- HgAl4Sb4Se (space group Imm2, #44), temperature: 300: ML-DFT (r2SCAN) Tr(κ_L)/3 of the isotopically pure material at 300 K (BTE, r2SCAN functional) 3.5 W/m-K